Surrogate-model predictions for materials that may not exist (not first-principles results)

| Formula | Space group | Case | Method | Remark | Result |
|---|---|---|---|---|---|
| single-layer platinum diselenide on a titanium carbide (100) electrode | - | - | ML-r2SCAN+rVV10 | - | Wad (unrelaxed) 0.65 J/m^2 |
| C11H14FNO2 | P-1 | - | ML-HSE | - | predicted band-gap energy 4.58 eV |
| non-crystalline gallium-germanium-arsenic-sulfur (42 at.% Ga, 21 at.% Ge, 22 at.% As and 15 at.% S) | - | - | ML-r2SCAN+D3 | a learned potential made the glass | E_form -0.31 eV atom⁻¹ |
| ScIr/InAlP2(110) interface | - | - | ML-r²SCAN | - | interfacial energy σ 0.38 J/m^2 |
| non-crystalline Te18Sn15.3O66.7 | - | - | ML-r2SCAN with HSE06's shift | a learned potential made the glass; this method failed a lab check | predicted optical band gap Eg from the Tauc plot 3.31 eV |
| Na3MoN3 (310) surface | Cmc21 | from the bulk band edges | ML-r²SCAN | - | ionization energy 3.23 eV |
| SrBiO2Br | Cmcm | lead atom occupying a bismuth lattice site, in the growth that favours it most | ML-r2SCAN with HSE06 band edges | further charges may be stable | ΔHf (EF = E_VBM + Eg/2) -0.19 eV |
| P | Cmce | isolated Sr impurity | ML-r2SCAN+rVV10 | - | ΔH_sol (elemental solute reference) -0.47 eV |
| Ta3RhB8 | P6/mmm | - | ML-r²SCAN | - | rigidity modulus 169 GPa |
| Rb3Eu3Lu2Cl15 | I4/mcm | - | ML-r2SCAN+rVV10 | - | heat of formation -2.63 eV atom⁻¹ |
| amorphous Hf65Al25Y10 oxide | - | - | ML-r2SCAN with HSE06's shift | a learned potential made the glass; this method failed a lab check | predicted optical band gap Eg from the Tauc plot 5.60 eV |
| In0.75Al0.1875Ga0.0625As0.5P0.5/InxAl1−xAs (x = 0.1875) heterostructure, pseudomorphic on InP(001) | - | - | ML-HSE06 + spin-orbit coupling | this method failed a lab check | valence-band edge of the first layer above that of the second layer 0.03 eV |